Surrogate-model predictions for known or invented materials (not simulated directly):

Compound  Symmetry  System  Functional  Remark  Result
lanthanum oxide La2O3  No. 164  point defect C(i)  an ML model of the study of a defect (r²SCAN, against HSE06's band edges)  further charges may be stable  defect's formation energy in mid-gap, under the growth that favours it 3.88 eV
Al0.875Ga0.125P/In0.375Ga0.625As0.8125Sb0.1875 on GaAs(110)  -  -  ML-HSE06 with spin–orbit coupling  this method failed a lab check  hole barrier from the first layer into the second -1.35 eV
BaTiO3/PbTiO3 heterojunction, strained to K0.5Ag0.5TaO3 (001)  -  -  an ML model of a dielectric-dependent hybrid with spin–orbit coupling  this method failed a lab check  electron barrier from the first layer into the second 0.10 eV
Y2PtAl6Sn4 intermetallic  No. 166  -  ML-r2SCAN  -  shear modulus 39.3 GPa
PtGeO4  Cmcm  -  ML-r2SCAN  without LO-TO splitting  highest zone-center phonon 824 cm⁻¹
Pm-3n Nb3Sn(111) on I41/amd LuVO4(100)  -  -  ML-r²SCAN+rVV10 with HSE06 band edges  this method failed a lab check  electron barrier 0.37 eV
amorphous Sc55Al45 oxynitride with 40% N  -  -  ML-HSE06  a learned potential made the glass  predicted gap with tail states 3.71 eV
La3F2  R-3c  (11-26) surface  ML-r2SCAN  -  work function 2.57 eV
CoNiZnIn intermetallic  No. 216  -  ML-r2SCAN  -  plasma frequency 4.52 eV
amorphous silicon calcium oxynitride (Ca/(Si+Ca) = 0.24, N/(N+O) = 0.31)  -  -  ML-r²SCAN with HSE06's shift  a learned potential made the glass; this method failed a lab check  predicted Tauc gap 5.47 eV
lanthanum cadmium oxide La2Cd2O5  No. 15  -  ML-r2SCAN  -  static dielectric constant 22.0
sodium cobalt molybdenum phosphide Na2CoMoP2  No. 46  -  ML-r2SCAN  -  shear modulus 30.8 GPa
R-3m NaN3(11-20) on P-4m2 Ga2AsP(100) [zincblende (110)]  -  -  ML-r²SCAN+rVV10  this method failed a lab check  work of separation 0.52 J/m²
SiO2(100) (P41212)/rhombohedral CaCN2(11-20)  -  -  ML-r²SCAN+rVV10 with HSE06 band edges  -  valence offset (film less substrate) -2.36 eV
Ag2Ni2TeO6  No. 12  -  ML-r²SCAN+U  -  shear modulus 27.8 GPa
In5SnAs3Te (100) surface  No. 1  -  ML-r²SCAN+rVV10  -  surface energy 0.59 J/m²
amorphous Ti0.6Sc0.4O1.31N0.33 on GaN  -  -  ML-r²SCAN with hybrid band edges  a learned potential made the glass; this method failed a lab check  electron barrier 0.49 eV
amorphous Co89B3Zr8  -  -  ML-r2SCAN  a learned potential made the glass  density 8.58 g/cm³
BaCaAu2Sn2  P-3m1  -  ML-r2SCAN  -  predicted band gap 0.00 eV
CuAuPt2 intermetallic  No. 139  -  ML-r2SCAN  -  predicted band gap 0.00 eV
Hf/AlN(0001)  -  -  ML-r2SCAN  -  interface energy 0.01 J/m²
Zr3TiMn4Ga4Mo  No. 8  -  ML-r2SCAN  -  plasma frequency 1.79 eV
GaAs/GaAsP (P content 75%) heterojunction, strained to InP (110)  -  -  ML-HSE06 with spin–orbit coupling  this method failed a lab check  electron barrier from the first layer into the second 0.21 eV
CoSi on InP(110)  -  -  ML-r2SCAN  -  interface energy 1.71 J/m²
tetragonal WSi2(001) on δ-Ni2Si(100), coincidence cell 4  -  -  ML-r²SCAN+rVV10  this method failed a lab check  work of separation 4.36 J/m²
TcW/amorphous Al2O3 interface, with 7 O/nm² at the interface  -  -  ML-r2SCAN  a learned potential made the glass; this method failed a lab check  effective work function 5.08 eV
amorphous Mg0.49Hf0.26La0.25O1.385  -  -  ML-r²SCAN with HSE06's shift  a learned potential made the glass; this method failed a lab check  predicted Tauc gap 5.42 eV
amorphous Al0.73Si0.15Zr0.12O1.635  -  -  ML-r2SCAN  a learned potential made the glass  static dielectric constant 9.2
BaSn0.25Ti0.75O3/SrSn0.25Ti0.75O3 on PrScO3(001)  -  -  an ML model of a dielectric-dependent hybrid with spin–orbit coupling  this method failed a lab check  hole barrier from the first layer into the second -0.03 eV
amorphous As0.03Sb0.46S0.51  -  -  ML-r2SCAN  a learned potential made the glass  static dielectric constant 21.0
LiIr2Pt intermetallic  No. 123  -  ML-r2SCAN  -  predicted band gap 0.00 eV
amorphous Al67Cu33 oxide  -  -  ML-r2SCAN  a learned potential made the glass  static dielectric constant 9.8